All values below are estimates from a machine-learned model of what the named method would give, not calculations or measurements. Some random noise has been added.

The ML-r2SCAN prediction for the interface segregation energy (lowest-energy interface site minus semiconductor bulk site) of an interface between V₅Si₃ and Ge(001) containing Ga occupying one Ge site (remark: an idealized interface) is about -0.3 eV.
Our ML-r2SCAN estimate of the segregation energy (final minus initial energy as the dopant leaves the semiconductor interior for the best interface site) for Sb on the Si sublattice sitting between the V film and the SiGe(001) surface (remark: an idealized interface) is about -1.0 eV.
When the Mg-on-Si substitution at an interface site in the VGe₂ (CrSi2 type)/Si(110) stack (remark: an idealized interface) is treated with ML-r2SCAN, the segregation energy is -2.9 eV.
For reference, the ML-r2SCAN segregation energy (dopant energy at the best interface site minus that inside the semiconductor) for one Se atom in place of a host Ge atom at the interface of Ge(110) with an overlayer of Os (remark: an idealized interface) is -1.6 eV.
If ML-r2SCAN is used for the ScCo (relaxed from COD 1523971)/Si(110) heterointerface hosting a substitutional Mg atom (remark: an idealized interface), the resulting interface segregation energy (referenced to the dopant inside the semiconductor, negative if the best interface site attracts it) is about -2.8 eV.
For the bulk-to-interface segregation energy of Ga substituting for Si at the interface of RhSi on Si(110) (remark: an idealized interface), ML-r2SCAN yields -0.53 eV.
When an extra O atom between lattice sites located at the Si(001)/a-Ga₂O₃ boundary (remark: an idealized interface; a learned potential made the glass) is treated with ML-r2SCAN, the minimum segregation energy (interface minus semiconductor interior, at the most favourable site) is about -1.2 eV.
The interfacial segregation energy (energy at the preferred interface site, taking the semiconductor interior as zero) that ML-r2SCAN assigns to interstitial Ru at the Si(001) face beneath a layer of a-CaO (remark: an idealized interface; a learned potential made the glass) is -0.1 eV.
For the interface segregation energy (lowest-energy interface site minus semiconductor bulk site) for an extra Co atom between lattice sites at the boundary between SiGe(001) and a film of Sc₃Si₅ (remark: an idealized interface), the ML-r2SCAN value is -2.9 eV.
With the ML-r2SCAN functional, the segregation energy per dopant atom for substitutional Al at an interface site in the Zn/Si(001) stack (remark: an idealized interface) works out to -1.3 eV.
The ML-r2SCAN dopant segregation energy for vanadium at an interstitial site at the interface between RuZn₃ and Si(001) (remark: an idealized interface) is -2.2 eV.
The ML-r2SCAN prediction for the minimum segregation energy (interface minus semiconductor interior, at the most favourable site) of Mg occupying one Si site at the boundary between Si(001) and a film of a-Y₂O₃ (remark: an idealized interface; a learned potential made the glass) is about -1.9 eV.
With ML-r2SCAN, the segregation energy per atom (most stable interface position minus a position inside the semiconductor) for the W interstitial in the interfacial region of Mg/Si(111) (remark: an idealized interface) is -1.54 eV.
With exchange and correlation described by ML-r2SCAN, the segregation energy (minimum dopant energy over interface sites minus its energy within the semiconductor) for an interstitial Co atom sitting between the VSi₂ film and the Si(110) surface (remark: an idealized interface) is -2.3 eV.
We report the ML-r2SCAN interface segregation energy (lowest-energy interface site minus semiconductor bulk site) for Ge on a host lattice site at the interface between Y₅Sn₃ (relaxed from COD 1527516) and Si(001) (remark: an idealized interface) as about 0.2 eV.
The dopant segregation energy that ML-r2SCAN assigns to one Bi atom in place of a host Si atom at the Si(111) face beneath a layer of VRh₃ (remark: an idealized interface) is about -1.0 eV.
We consider one C atom in place of a host Si atom at the interface of W (bcc) on SiGe(110) (remark: an idealized interface), for which the ML-r2SCAN dopant segregation energy is -0.70 eV.
At the ML-r2SCAN level, the segregation energy per atom (most stable interface position minus a position inside the semiconductor) for ZrSi₂ (C49) on SiGe(001) with the Zn_i defect at the interface (remark: an idealized interface) is -2.1 eV.
